ML estimates for materials that may not exist (not first-principles results)

| formula | space group | case | method | remark | result |
|---|---|---|---|---|---|
| P3 Sc1 Se6 | R-3m | Se-on-P antisite defect, in the growth that favours it most | ML-r2SCAN+rVV10 with HSE06 band edges | further charges may be stable | formation energy with the Fermi level at midgap 0.75 eV |
| cubic NaF (100)/tetragonal CuPN$_2$ (110) junction | - | - | ML-r2SCAN+rVV10 with HSE06 band edges | - | valence band discontinuity ΔE$_v$ (positive if higher in NaF) -3.66 eV |
| Pd (111)/rock salt-structured TaN (001) interface | - | - | ML-r2SCAN+rVV10 | this method failed a lab check | work of separation 3.77 J m-2 |
| interface of β-AlGa$_{0.5}$In$_{0.5}$O$_3$ with β-Ga$_{1.5}$Al$_{0.5}$O$_3$, strained to β-Al$_{0.25}$Ga$_{1.75}$O$_3$ (010) | - | - | an ML model of a dielectric-dependent hybrid+SOC | this method failed a lab check | valence band discontinuity ΔE$_v$ (positive if higher in β-AlIn$_{0.5}$Ga$_{0.5}$O$_3$) -0.09 eV |
| La6US12 | P1 | - | ML-r2SCAN, quasi-harmonic to first order | - | direction-averaged linear expansion coefficient α$_L$(300 K) computed with the r2SCAN functional 10.7 10⁻⁶/K |
| amorphous Mo84Zr16 oxynitride with 18% N | - | - | ML-r2SCAN+rVV10 | a learned potential made the glass | ρ 5.28 g/cm3 |
| Bi4 Ge21 S30 | Imm2 | - | ML-r2SCAN and r2SCAN+rVV10 | - | low-frequency dielectric constant 26.1 |
| amorphous SiO$_2$/HfO$_2$ stack with an oxide layer whose cations are 75% lead and 25% tantalum | - | - | ML-DFT (r2SCAN) | a learned potential made the glass; this method failed a lab check; the HfO2 is largely crystalline | threshold voltage shift ΔV$_{th}$ -0.729 V |